Estimates for ideal, clean interfaces

WSi₂(101) on MoP₂(111); ML-r2SCAN+rVV10; ideal work of separation (W_sep) 2.52 J/m2
BeO(101̄0) on Mg₄Nb₂O₉(0001); ML-r2SCAN+rVV10; ideal work of separation (W_sep) 1.64 J/m2
NdHg(110) on SrTiO₃(110); ML-r2SCAN+rVV10 (remark: this method failed a lab check: work of separation); ideal work of separation (W_sep) 1.97 J/m2
Pm-3m Pd3Sn(100) on Pm-3m LaPd3(110); ML-r2SCAN+rVV10; ideal work of separation (W_sep) 3.14 J/m2
P21/m Ir4Si5(001) on P-3m1 SiTe2(01-11); ML-r2SCAN+rVV10; ideal work of separation (W_sep) 1.62 J/m2
CaF₂(111) on KErS₂(0001); ML-r2SCAN+rVV10; ideal work of separation (W_sep) 0.24 J/m2
Cu₃Sn(001) on Ba₂ZrO₄(001); ML-r2SCAN+rVV10 (remark: this method failed a lab check: work of separation); ideal work of separation (W_sep) 0.97 J/m2
Bi₂Ru₂O₇(111) on LuIr₂(100); ML-r2SCAN+rVV10; ideal work of separation (W_sep) 3.11 J/m2
Cmcm Zr3AlN(010) on Pnma SrRuO3(100); ML-r2SCAN+rVV10; ideal work of separation (W_sep) 3.91 J/m2
ZrW₂(111) on MgI₂(0001); ML-r2SCAN+rVV10 (remark: this method failed a lab check: work of separation); ideal work of separation (W_sep) 0.59 J/m2
Ca₃PN(100) on Ge(100); ML-r2SCAN+rVV10; ideal work of separation (W_sep) 1.87 J/m2
Pnma ZrPtGe(001) on I4/mcm Ni2B(101); ML-r2SCAN+rVV10; ideal work of separation (W_sep) 3.75 J/m2
P6/mmm ScB2(10-11) on P63/mmc MoTe2(0001); ML-r2SCAN+rVV10 (remark: this method failed a lab check: work of separation); ideal work of separation (W_sep) 0.68 J/m2
TaRu(101) on TiSb₂(110); ML-r2SCAN+rVV10; ideal work of separation (W_sep) 3.19 J/m2
Co₂FeAl(110) on YSe(100); ML-r2SCAN+rVV10; ideal work of separation (W_sep) 1.97 J/m2
V₂GaC(0001) on TaRu(110); ML-r2SCAN+rVV10; ideal work of separation (W_sep) 5.36 J/m2
ScGe₂(010) on NbC(100); ML-r2SCAN+rVV10; ideal work of separation (W_sep) 1.89 J/m2
Zr₂InN(0001) on Co₃O₄(111); ML-r2SCAN+rVV10 (remark: this method failed a lab check: work of separation); ideal work of separation (W_sep) 5.75 J/m2
α-W(110) on KPrS₂(101̄4); ML-r2SCAN+rVV10 (remark: this method failed a lab check: work of separation); ideal work of separation (W_sep) 1.27 J/m2
Zr₂InN(0001) on NbB₂(101̄1); ML-r2SCAN+rVV10; ideal work of separation (W_sep) 4.42 J/m2
Ta₅Ge₃(110) on HfSiS(001); ML-r2SCAN+rVV10; ideal work of separation (W_sep) 2.02 J/m2
ZrCl₂(0001) on InSe(0001) (P6̄m2); ML-r2SCAN+rVV10; ideal work of separation (W_sep) 0.22 J/m2
LaZn₅(112̄1) on ThIr₅(112̄1); ML-r2SCAN+rVV10; ideal work of separation (W_sep) 4.25 J/m2
Cu₂SnTe₃(010) on TiB(001); ML-r2SCAN+rVV10; ideal work of separation (W_sep) 2.54 J/m2